Estimates, from a fitted model

For each compound: ML-estimated lattice constant c [nm]; ML-estimated characteristic Debye temperature [K]; ML-estimated bulk modulus [GPa]
Li2Ca2Ge2O7 [P6122, #178] = 0.879, 478, 76
CuH3O7PrSe [P43] = 1.071, 334, 53
SrTa2Ni2O8 [I41cd, #110] = 1.565, 451, 150
GaFeF6 [R-3, #148] = 1.542, 425, 29
Ge0.1202Sn3.8878P2.92 [R-3m] = 3.948, 272, 50
Sr(AlH4)2 [P42nm, #102] = 0.797, 476, 31
MnGeCl3 [R-3, #148] = 1.747, 188, 20
BaNa2O2 [I4/mmm] = 0.792, 373, 58
F4LiSm [I41/a] = 1.069, 369, 76
SiNiO3 [R-3c, #167] = 1.305, 712, 170
Mg6Te2Os [P-62m, #189] = 0.599, 258, 55
HoAgBi2 [P4/nmm, #129] = 0.918, 165, 64
La2Ni1.78Ga0.3In0.7 [P4/mbm, #127] = 0.4598, 225, 62
NdCaCl6 [P42/m, #84] = 0.729, 231, 33
Eu0.2Sr0.8H3CSO7 [P41, #76] = 1.090, 364, 41
GdCaPb [P63/mmc, #194] = 0.827, 190, 48
Pt2N9Au [P4/mmm, #123] = 0.590, 218, 32
BaNi2Ga9 [P6/mmm] = 0.513, 292, 76
SmSi3H3S6 [R3m, #160] = 1.139, 240, 19
Cs2Rb2Cl6 [I4/m, #87] = 1.145, 126, 12
NiC2S2O6F6 [R-3, #148] = 1.767, 290, 17
LiGdI4 [I41/a, #88] = 1.129, 133, 19
K3GdV2O8 [P-3m1, #164] = 0.716, 329, 50
Na5P2Zn [P63/mmc, #194] = 1.652, 321, 29
TmSiH [P-62m, #189] = 0.3896, 404, 90
CaGe2N2 [I4/mmm, #139] = 1.209, 433, 80
Tb6As2Ru [P-62m, #189] = 0.519, 226, 70
Ga2.76Sc0.24Se2 [P-3m1, #164] = 1.414, 246, 45
YC2Rh3 [P6/mmm, #191] = 0.4091, 440, 220
Re0.66Os0.34 [P63/mmc, #194] = 0.568, 439, 380
LiCoAs [P4/nmm] = 0.642, 319, 61
K2AlN5O15 [P3221, #154] = 0.985, 290, 21